Output of a DFT surrogate for materials that may not exist (not simulated directly):

ML-DFT (r2SCAN) run on FeSn in contact with ZnO(0001) finished: γ_int = 1.2 J m⁻²
ML-r2SCAN+rVV10 run on amorphous Ta56Na19Zn18Ti7 oxide (remark: a learned potential made the glass) finished: modulus of elasticity = 83 GPa
ML-r2SCAN+rVV10 run on BaSr2Zn2Ga2 (R-3m) finished: estimated VBM–CBM gap = 0.0 eV
ML-r2SCAN+rVV10 with HSE06 band edges run on Pnma Sr2Si(100) on P3121 BiPO4(10-10) finished: VBO (Sr2Si − BiPO4) = 3.4 eV
ML-DFT (r2SCAN) run on Ti-Au-Zn compound Ti2AuZn3 (P6_3/mmc), (10-10) face finished: work function φ = 4.1 eV
ML-r2SCAN+rVV10 run on bilayer NiTe (remark: this method failed a lab check) finished: interlayer separation energy = 0.61 J m⁻²
ML-r2SCAN with HSE06 band edges run on cesium cerium yttrium selenide Cs2CeYSe4 (P-3m1), H_Se (remark: further charges may be stable) finished: (0/+) charge transition level above the VBM = 1.5 eV
ML-DFT (r2SCAN) run on strontium magnesium silver fluoride Sr5MgAg3F15 (P2_1) finished: electronic dielectric constant = 2.4
ML-r2SCAN+rVV10 run on K2CuHgAsSe (P-3m1) finished: shear elastic modulus = 15 GPa
ML-hybrid DFT (HSE06) run on CaAg6Sn2 (P4/mmm) finished: estimated VBM–CBM gap = 0.0 eV
ML-r2SCAN+rVV10 with HSE06 band edges run on Cr(110) on top of KCl(110) (rock salt type) finished: Schottky barrier height for electrons = 1.7 eV
ML-DFT (r2SCAN) run on MnCrCo2Ir4 (Cm) finished: plasma frequency = 3.5 eV